# Estimates from a network trained on simulations for possibly hypothetical materials (not calculations)

Formula & Symmetry & Functional & Maximum magnetic moment on an individual atom [μ_B] \\
\hline
EuMgF5 & #71 & ML-r²SCAN & 6 \\
Cr3TcBe & #160 & ML-r²SCAN & 2.1 \\
double perovskite Ca2NiWO6 & - & ML-r²SCAN+U & 1.7 \\
YZr3Ni2H11 & #166 & ML-r²SCAN & 0.25 \\